compound & functional & shortest nearest-neighbour distance across the interface [angstrom] \\
\hline
half-Heusler TaRuSb(110)/monoclinic SrBi$_2$O$_4$(100) interface & ML-r²SCAN+rVV10 & 1.91 \\
F-43m YNiSb(110) on I-42d CdSnP2(110) & ML-r²SCAN+rVV10 & 2.26 \\